Estimates from a network trained on simulations for materials that may not exist (not first-principles results):

When a H(i) center in As2Te3 (space group P2_1/m, monoclinic) is calculated with ML-r2SCAN+rVV10, against HSE06's band edges, the energy separation between the deepest defect level and the nearest band edge is 0.202 eV.

We ran ML-r2SCAN, against HSE06's band edges on a H(i) center in Ba2Hf3O8 (space group C2/m, monoclinic) and found that its energy separation between the deepest defect level and the nearest band edge is 1.62 eV.

When interstitial H in SrPrAlTiO6 (space group P21/m) is calculated with ML-r2SCAN, against HSE06's band edges (remark: 4f levels left out), the energy separation between the deepest defect level and the nearest band edge is 0.82 eV.

When an Ag(i) center in cubic CaF2 is calculated with ML-r2SCAN, against HSE06's band edges, the energy separation between the deepest defect level and the nearest band edge is 2.16 eV.

When interstitial As in La3SnO6 (space group R-3) is calculated with ML-r2SCAN, against HSE06's band edges, the energy separation between the deepest defect level and the nearest band edge is 1.50 eV.

We ran ML-r2SCAN, against HSE06's band edges on Rh on Ge's site in In4GeS4 (space group Pa-3) and found that its energy separation between the deepest defect level and the nearest band edge is 0.91 eV.

When a Ga(Ni) center in NiO2 (space group P-3m1, trigonal) is calculated with ML-r2SCAN+rVV10, against HSE06's band edges, the energy separation between the deepest defect level and the nearest band edge is 0.60 eV.

We ran ML-r2SCAN+rVV10, against HSE06's band edges on a F(i) center in Ag2Ga2Te3S (space group C2, monoclinic) and found that its energy separation between the deepest defect level and the nearest band edge is 0.287 eV.

We ran ML-r2SCAN, against HSE06's band edges on a S(i) center in Mg2ZnO3 (space group P-3m1, trigonal) and found that its energy separation between the deepest defect level and the nearest band edge is 1.73 eV.

When a Ca(Pr) center in TlPrMo2O8 (space group P4/nnc, tetragonal) is calculated with ML-r2SCAN, against HSE06's band edges (remark: 4f levels left out), the energy separation between the deepest defect level and the nearest band edge is 0.95 eV.

We ran ML-r2SCAN, against HSE06's band edges on an Ag(Zn) center in BaZnOTe (space group P6_3mc, hexagonal) and found that its energy separation between the deepest defect level and the nearest band edge is 0.54 eV.

When a Bi(Te) center in HgCdTe2 (space group P4_2/m, tetragonal) is calculated with ML-r2SCAN+rVV10, against HSE06's band edges, the energy separation between the deepest defect level and the nearest band edge is 0.86 eV.

We ran ML-r2SCAN, against HSE06's band edges on a Zn(Ga) center in monoclinic CaGa2O4 and found that its energy separation between the deepest defect level and the nearest band edge is 1.88 eV.

When O vacancy in ScTaO4 (space group P2/c) is calculated with ML-r2SCAN, against HSE06's band edges, the energy separation between the deepest defect level and the nearest band edge is 2.13 eV.

We ran ML-r2SCAN, against HSE06's band edges on a S(i) center in ZrO2 (space group P2_1/c, monoclinic) and found that its energy separation between the deepest defect level and the nearest band edge is 2.64 eV.

When a Sn(Pb) center in Pb3CdBr8 (space group P6_3mc, hexagonal) is calculated with ML-r2SCAN+rVV10, against HSE06's band edges, the energy separation between the deepest defect level and the nearest band edge is 1.11 eV.

When a Pd(Ge) center in GeS2 (space group P2_1/c, monoclinic) is calculated with ML-r2SCAN+rVV10, against HSE06's band edges, the energy separation between the deepest defect level and the nearest band edge is 1.41 eV.

When a Sb(V) center in BaV8O21 (space group P-1, triclinic) is calculated with ML-r2SCAN, against HSE06's band edges, the energy separation between the deepest defect level and the nearest band edge is 0.67 eV.

We ran ML-r2SCAN, against HSE06's band edges on a H(i) center in AlPO4 (space group P2/c, monoclinic) and found that its energy separation between the deepest defect level and the nearest band edge is 3.13 eV.

When a H(i) center in Cs2CaBeCl6 (space group Fm-3m, cubic) is calculated with ML-r2SCAN, against HSE06's band edges, the energy separation between the deepest defect level and the nearest band edge is 3.04 eV.

When a Ta(i) center in In3GaO6 (space group Ia-3, cubic) is calculated with ML-r2SCAN, against HSE06's band edges, the energy separation between the deepest defect level and the nearest band edge is 0.74 eV.

We ran ML-r2SCAN+rVV10, against HSE06's band edges on a Br(i) center in LiCuHfSe3 (space group Pnma, orthorhombic) and found that its energy separation between the deepest defect level and the nearest band edge is 0.443 eV.

When an As(S) center in LiHgZn2AlS5 (space group P1, triclinic) is calculated with ML-r2SCAN+rVV10, against HSE06's band edges, the energy separation between the deepest defect level and the nearest band edge is 1.31 eV.

We ran ML-r2SCAN, against HSE06's band edges on a Li(Al) center in alumotantite (AlTaO4) and found that its energy separation between the deepest defect level and the nearest band edge is 1.15 eV.